Within ML-r2SCAN+rVV10, As₇Te₁₀ (R32, no. 155) is found to have a static εr of 42.